# Learned estimates of DFT results for materials that may not exist (not first-principles results)

[ML-r2SCAN+U] SrMn3O4 (space group C2/c): valence-band density-of-states effective mass = 6 m_e
[ML-r²SCAN] MnIr2O4 (space group Fd-3m): valence-band density-of-states effective mass = 9 m_e
[ML-r²SCAN] LiMgH3 (space group Pnma): valence-band density-of-states effective mass = 1.9 m_e
[ML-r2SCAN+U] BaZnCoO4 (space group P2_1/m): valence-band density-of-states effective mass = 12 m_e
[ML-r²SCAN] Sr2BiSbO6 (space group P4mm): valence-band density-of-states effective mass = 1.9 m_e
[ML-r²SCAN] LiVO2(RuO4) (space group P-1): valence-band density-of-states effective mass = 9 m_e
[ML-r2SCAN+rVV10] K6BaSe4 (space group P6_3mc): valence-band density-of-states effective mass = 6 m_e
[ML-r2SCAN+U] Y2ZnNiO6 (space group C2/m): valence-band density-of-states effective mass = 2.4 m_e
[ML-r²SCAN] Na2LiGaN2 (space group C2/m): valence-band density-of-states effective mass = 3.8 m_e
[ML-r²SCAN] Rb6Gd3ScP3O18 (space group P2/m): valence-band density-of-states effective mass = 6 m_e
[ML-r2SCAN+rVV10] C32H32Br2O4Se4 (space group P-1): valence-band density-of-states effective mass = 6 m_e
[ML-r2SCAN+rVV10] BPTeSe3 (space group P1): valence-band density-of-states effective mass = 1.0 m_e
[ML-r²SCAN] ScAlWS6 (space group P-31c): valence-band density-of-states effective mass = 1.9 m_e
[ML-r²SCAN] K3YU2O9 (space group P-3m1): valence-band density-of-states effective mass = 6 m_e
[ML-r2SCAN+U] AlTiB2O6 (space group C2/c): valence-band density-of-states effective mass = 15 m_e
[ML-r2SCAN+U] Mg6CoO8 (space group Fm-3m): valence-band density-of-states effective mass = 10 m_e
[ML-r²SCAN] Ba2PuTiO6 (space group P21/m): valence-band density-of-states effective mass = 7 m_e
[ML-r2SCAN+rVV10] C14H18O3 (space group P1): valence-band density-of-states effective mass = 9 m_e
[ML-r2SCAN+rVV10] KVPS5 (space group P63/mmc): valence-band density-of-states effective mass = 6 m_e
[ML-r2SCAN+rVV10] MoSe2F (space group R3m): valence-band density-of-states effective mass = 4 m_e
[ML-r2SCAN+rVV10] Ba2CaIn2P4 (space group C2/m): valence-band density-of-states effective mass = 1.6 m_e
[ML-r2SCAN+U+rVV10] Cs2VBr4F2 (space group C2/m): valence-band density-of-states effective mass = 5 m_e
[ML-r2SCAN+rVV10] Si32H32N2O4S4 (space group P-1): valence-band density-of-states effective mass = 3.9 m_e
[ML-r2SCAN+U] Ba12Se6Cl14O7 (space group R32): valence-band density-of-states effective mass = 8 m_e